ML estimates for real and hypothetical materials (not first-principles results).

[ML-r2SCAN] K3BeBIrO7 in No. 146, (02-21) face: ionization potential = 4.16 eV
[ML-r2SCAN] PrCuGa intermetallic in No. 62 (remark: 4f levels left out): predicted band gap = 0.00 eV
[ML-r2SCAN] Fe5Co6Rh intermetallic in No. 65: plasma frequency = 5.81 eV
[ML-PBEsol] ZrSiO in No. 129: resistivity at 300 K = 19.9 μΩ cm
[ML-r2SCAN] Bi3O2F5 in No. 62: static permittivity = 36.5
[ML-r2SCAN] SnMn2Hf3Ca6O18 in No. 2, (01-1) face, from the bulk band edges: ionization potential = 6.20 eV
[ML-r²SCAN+U] MnTi3O6 (manganese titanium oxide) in No. 1, 300 K: isotopically pure lattice thermal conductivity = 7.1 W/(m K)
[ML-r2SCAN] amorphous Zr62B22W16 (remark: a learned potential made the glass): density = 8.04 g/cm³
[ML-r2SCAN] Pb3ZnO4 in Cm, Pb and Zn on each other's sites, charge: 0: energy to exchange two nearby atoms = 1.13 eV
[ML-r2SCAN] SrPdGa2Ge (strontium palladium gallium germanide) in No. 107: predicted band gap = 0.00 eV
[ML-r2SCAN] amorphous Si90Mg10 oxide (remark: a learned potential made the glass): predicted gap with tail states = 4.81 eV
[ML-r2SCAN] Mo3Pd on top of a-HfO2 (remark: a learned potential made the glass): unrelaxed work of separation = 2.21 J/m²
[ML-r2SCAN] non-crystalline SnO2-MgO-ZnO-In2O3 (molar ratio 51.9:27.5:14.8:5.8) (remark: a learned potential made the glass): static dielectric constant = 14.0
[ML-r2SCAN] BaMg5Sn2 intermetallic in No. 71: energy of formation = -0.33 eV per atom
[ML-r²SCAN+rVV10 with HSE06 band edges] hexagonal Zr(10-10) on a cubic CdS(111)A substrate (remark: this method failed a lab check): electron barrier = 0.12 eV
[ML-r²SCAN+U] SrFeSi2O6 in R3: shear modulus = 64 GPa